Estimated by a model fitted to DFT

* NbSb<sub>2</sub>(10-1) [C2/m] on a K(100) [Im-3m] substrate: surrogate r2SCAN+rVV10 separation work 1.23 J/m2
* TaC(100) [Fm-3m] on a K<sub>2</sub>MgH<sub>4</sub>(001) [I4/mmm] substrate: surrogate r2SCAN+rVV10 (remark: this method failed a lab check: work of separation) separation work 0.46 J/m2
* interface between Rh(111) and ScN(001): surrogate r2SCAN+rVV10 (remark: this method failed its lab check) ideal work of separation (W<sub>sep</sub>) 2.46 J/m2
* Mo<sub>2</sub>GaC(0001) [P6<sub>3</sub>/mmc] on a CdAs<sub>2</sub>(100) [I4<sub>1</sub>22] substrate: surrogate r2SCAN+rVV10 (remark: this method failed a lab check: work of separation) separation work 2.64 J/m2
* Pd(111) [Fm-3m] on a Nb<sub>2</sub>C(100) [Pnma] substrate: surrogate r2SCAN+rVV10 separation work 4.34 J/m2
* Hf<sub>5</sub>Ge<sub>3</sub>(10-10) [P6<sub>3</sub>/mcm] on a TbMg(110) [Pm-3m] substrate: surrogate r2SCAN+rVV10 separation work 2.74 J/m2
* PdCu<sub>3</sub>(110) [Pm-3m] on a LuTaO<sub>4</sub>(010) [P2/c] substrate: surrogate r2SCAN+rVV10 (remark: this method failed a lab check: work of separation) separation work 0.85 J/m2
* ZrC(100) [Fm-3m] on a MoS<sub>2</sub>(0001) [P6<sub>3</sub>/mmc] substrate: surrogate r2SCAN+rVV10 (remark: this method failed a lab check: work of separation) separation work 0.58 J/m2
* Pd<sub>3</sub>S(001) [Cmcm] on a SrBi<sub>2</sub>O<sub>4</sub>(100) [C2/m] substrate: surrogate r2SCAN+rVV10 (remark: this method failed a lab check: work of separation) separation work 0.87 J/m2
* P4/nmm SnO(001) on P-4m2 Si3Ge(112) [diamond structure (110)]: surrogate r2SCAN+rVV10 separation work 0.87 J/m2
* PtGe(001) [Pnma] on a Cr<sub>5</sub>B<sub>3</sub>(101) [I4/mcm] substrate: surrogate r2SCAN+rVV10 separation work 3.72 J/m2
* Pm-3m HoRh(100) on Pm-3m LaMg(110): surrogate r2SCAN+rVV10 separation work 3.17 J/m2
* TbZn(110) [Pm-3m] on a MoTe<sub>2</sub>(001) [P2<sub>1</sub>/m] substrate: surrogate r2SCAN+rVV10 separation work 1.51 J/m2
* CoGe(110) [C2/m] on a Ho(0001) [P6<sub>3</sub>/mmc] substrate: surrogate r2SCAN+rVV10 separation work 3.62 J/m2
* Ir(111) [Fm-3m] on a Ti<sub>2</sub>AlN(0001) [P6<sub>3</sub>/mmc] substrate: surrogate r2SCAN+rVV10 separation work 6.52 J/m2
* PtGeSe(010) [Pca2<sub>1</sub>] on a ZnGa<sub>2</sub>O<sub>4</sub>(100) [Fd-3m] substrate: surrogate r2SCAN+rVV10 separation work 1.34 J/m2
* F-43m Li2AgSb(100) on Pmn21 AgCd2GaS4(100): surrogate r2SCAN+rVV10 separation work 1.36 J/m2
* interface between Ca(111) and tetragonal zirconia-type HfO<sub>2</sub>(001): surrogate r2SCAN+rVV10 (remark: this method failed a lab check: a work of adhesion's change between two substrates) ideal work of separation (W<sub>sep</sub>) 1.5 J/m2
* BiInO<sub>3</sub>(010) [Pna2<sub>1</sub>] on a RbNdSe<sub>2</sub>(10-14) [R-3m] substrate: surrogate r2SCAN+rVV10 separation work 0.8 J/m2
* NbTe<sub>2</sub>(20-1) [C2/m] on a Nb<sub>2</sub>O<sub>5</sub>(100) [C2/c] substrate: surrogate r2SCAN+rVV10 (remark: this method failed a lab check: work of separation) separation work 0.33 J/m2
* LaPd<sub>3</sub>(100) [Pm-3m] on a ZrSi(010) [Cmcm] substrate: surrogate r2SCAN+rVV10 separation work 3.74 J/m2
* Ca(110) [Fm-3m] on a NiAl(110) [Pm-3m] substrate: surrogate r2SCAN+rVV10 separation work 1.8 J/m2
* Zr<sub>3</sub>O(0001) [R-3c] on an Al(100) [Fm-3m] substrate: surrogate r2SCAN+rVV10 separation work 3.75 J/m2
* Mn<sub>3</sub>Ga(001) [I4/mmm] on a TiRu(100) [Pm-3m] substrate: surrogate r2SCAN+rVV10 separation work 4.21 J/m2
* Cmcm NbB(010) on Pnma CoB(001): surrogate r2SCAN+rVV10 separation work 5.03 J/m2
* interface between CuZn(110) and graphite-type C(0001): surrogate r2SCAN+rVV10 (remark: this method failed its lab check) ideal work of separation (W<sub>sep</sub>) 0.36 J/m2
* TaC(100) [Fm-3m] on a Mg(10-10) [P6<sub>3</sub>/mmc] substrate: surrogate r2SCAN+rVV10 separation work 1.55 J/m2
* PtSe<sub>2</sub>(0001) [P-3m1] on a K<sub>3</sub>As(0001) [P6<sub>3</sub>/mmc] substrate: surrogate r2SCAN+rVV10 (remark: this method failed a lab check: work of separation) separation work 0.56 J/m2
* VN(100) [Fm-3m] on a GaN(10-10) [P6<sub>3</sub>mc] substrate: surrogate r2SCAN+rVV10 (remark: this method failed a lab check: work of separation) separation work 1.59 J/m2
* Zn<sub>2</sub>SnO<sub>4</sub>(001) [Imma] [spinel (100)] on a TiO<sub>2</sub>(110) [P4<sub>2</sub>/mnm] substrate: surrogate r2SCAN+rVV10 separation work 0.79 J/m2
* I4/mmm WSi2(101) on R-3m MoB2(10-11): surrogate r2SCAN+rVV10 separation work 4.15 J/m2
* YGa<sub>2</sub>(0001) [P6/mmm] on a Rh(110) [Fm-3m] substrate: surrogate r2SCAN+rVV10 separation work 4.1 J/m2